crystal  theory  remark  hole barrier from the first layer into the second [eV]
Al0.375Ga0.625As0.4375P0.5625/In0.1875Al0.8125As0.6875Sb0.3125 on InP(001)  ML-HSE06 + SOC  this method failed a lab check  -0.09
junction between In0.75Al0.25As0.3125P0.125Sb0.5625 and Cd0.75Mg0.25Te (substrate: In0.75Al0.25As0.3125P0.125Sb0.5625(110))  ML-HSE06 + SOC  this method failed a lab check  0.41
junction between In0.4375Ga0.5625As0.4375Sb0.5625 and Hg0.125Cd0.875S0.0625Se0.875Te0.0625 (substrate: GaSb(110))  ML-HSE06 + SOC  this method failed a lab check  1.05
junction between AlAs0.625Sb0.375 and In0.5Al0.0625Ga0.4375As (substrate: GaSb(110))  ML-HSE06 + SOC  this method failed a lab check  -0.08